Rough figures, taken from calculations and perturbed at random

We ran approximate r2SCAN on the +4 state of interstitial Zr atoms in HfO2 (monoclinic) and found that its energy barrier for diffusion (excluding formation) (along [1 0 0]) is 2.23 eV. We ran approximate HSE06 on a single Al vacancy with the Si_Al substitutional defect as its nearest neighbour in α-Al2O3 (remark: Si_Al–v_Al(-4) may not be converged; Si_Al–v_Al can rearrange into a lower defect) and found that its transition level for -2/-4 relative to the VBM is 8.43 eV.